Surrogate-model predictions

Compound; Theory; Remark; Work of separation [J m⁻²]
InSb(100)/YOF(0001) interface; ML-estimated r2SCAN+rVV10; -; 0.28
P42/mnm CrO2(110) on Fm-3m Co2MnSi(111); ML-estimated r2SCAN+rVV10; -; 2.79
Sr2Si(001)/TiNb3O6(10-11) interface; ML-estimated r2SCAN+rVV10; -; 1.32
Ti(10-11)/MoP(10-11) interface; ML-estimated r2SCAN+rVV10; -; 4.64
Fm-3m Cu(111) on Pnnm Bi2O2S(110); ML-estimated r2SCAN+rVV10; this method failed a lab check: work of separation; 0.81
Fm-3m Ar(111) on I4/mmm Li2CN2(101); ML-estimated r2SCAN+rVV10; -; 0.1
TiSe(10-10)/tetragonal MoO2(100) interface; ML-estimated r2SCAN+rVV10; -; 0.88
Ti4O5(001)/ZrRu(100) interface; ML-estimated r2SCAN+rVV10; -; 3.51
NaCl(100)/SrHfO3(010) interface; ML-estimated r2SCAN+rVV10; -; 1.17
Ag(110)/Th3P4(110) interface; ML-estimated r2SCAN+rVV10; this method failed a lab check: work of separation; 1.52
PtGe2(110)/MgO(100) interface; ML-estimated r2SCAN+rVV10; this method failed a lab check: work of separation; 0.46
P63/mmc Ru(10-10) on P21/m MoTe2(001); ML-estimated r2SCAN+rVV10; -; 1.99
Al(100)/NaInSe2(11-20) interface; ML-estimated r2SCAN+rVV10; this method failed a lab check: work of separation; 0.88
V3Sn(100)/Y2C3(110) interface; ML-estimated r2SCAN+rVV10; -; 2.88
TiNiSn(110)/K2Pt(110) interface; ML-estimated r2SCAN+rVV10; -; 1.7
HoHg(111)/Sb(0001) interface; ML-estimated r2SCAN+rVV10; -; 1.87
P4/nmm LaOF(100) on I4/mmm Sr3Ti2O7(001); ML-estimated r2SCAN+rVV10; -; 1.33
MoB(001)/Cu2CdGeTe4(001) interface; ML-estimated r2SCAN+rVV10; this method failed a lab check: work of separation; 1.49
LaMg3(100)/Al(111) interface; ML-estimated r2SCAN+rVV10; -; 1.83
P63/mmc Tc(0001) on Pnma PtSi(101); ML-estimated r2SCAN+rVV10; -; 3.78
C2/m Sc2Si2O7(110) on P-62m NaO(0001); ML-estimated r2SCAN+rVV10; -; 0.9
TlBiS2(10-11)/BaSe3(100) interface; ML-estimated r2SCAN+rVV10; -; 0.62
I4/mcm CoSn2(110) on P6/mmm ZrB2(10-11); ML-estimated r2SCAN+rVV10; -; 2.23
MnAl(201)/In4Se3(100) interface; ML-estimated r2SCAN+rVV10; this method failed a lab check: work of separation; 1.75
NiAl(110) on SnO(001) (litharge structure); ML-estimated r2SCAN+rVV10; this method failed a lab check: a work of adhesion's change between two substrates; 0.94
Mg(0001) in contact with TiSi(110) (FeB type); ML-estimated r2SCAN+rVV10; this method has passed no lab check, and failed one on pairs that react; 1.55
LaNi2(110)/YPd3(110) interface; ML-estimated r2SCAN+rVV10; -; 3.21
Sc(0001) in contact with Si2N2O(010) (sinoite type); ML-estimated r2SCAN+rVV10; this method failed its lab check; 3.27
DyH2(111)/TiC(100) interface; ML-estimated r2SCAN+rVV10; -; 2.12
ZrB2(10-11)/YbIn(110) interface; ML-estimated r2SCAN+rVV10; -; 2.59
Co(0001) in contact with WSi2(110) (molybdenum disilicide type); ML-estimated r2SCAN+rVV10; this method has passed no lab check, and failed one on pairs that react; 4.25
I41md NbP(001) on Pn-3m SiC2N4(100); ML-estimated r2SCAN+rVV10; this method failed a lab check: work of separation; 2.51